Estimates, from a fitted model

Columns: ML-estimated ΔH_f [eV/atom]; ML-estimated volume per atom [Å³]; ML-estimated bulk modulus B [GPa]
cubic Ca3Eu2O6 (Pa-3), -3.36 14.79 120
O2Sc, -3.31 10.66 200
Cs2HfO3, -2.77 21.3 52
ordered Cs0.5Li1.5S, -1.48 21.3 28
Si4Au, 0.03 17.50 110
BaGaV, -0.20 26.8 33
Ca5As3Cl (P63/mcm), -1.55 24.9 48
Na2Nb2O7Rb2, -2.54 16.48 51
orthorhombic CrHfO4 (Pbcn), -2.95 10.91 180
Ag3Cr2Sb5, -0.05 21.8 72
Cd3CrF12K3, -2.77 15.41 54
I9NdRb6, -1.70 47.8 11
Cs2F6Sn (Fm-3m), -2.97 20.1 17
Tl2PbCl4 (Pnma), -1.14 29.4 21
K2Si4Ta, -0.16 24.7 34
DyRhGa2, -0.84 18.01 110